Machine-learning estimates for known or invented materials (not simulated directly).

K3Sc2USe6 (C2/m), (001) surface by ML-r²SCAN+rVV10 → VBM depth below vacuum 1.29 eV
BaMg<sub>2</sub>Pd (No. 63), neutral palladium vacancy, at the Pd-rich extreme by ML-DFT (r2SCAN) → defect formation energy 1.95 eV
Zn(10-10)/ML MoTe<sub>2</sub> by ML-r²SCAN+rVV10 with HSE06 band edges (remark: this method failed a lab check) → n-type Schottky barrier height 0.61 eV
BaSr<sub>2</sub>As<sub>2</sub> (No. 164), substitutional selenium on the arsenic site by ML-hybrid DFT (HSE06) (remark: further charges may be stable) → charge-state transition level (+/0) referenced to the VBM 1.98 eV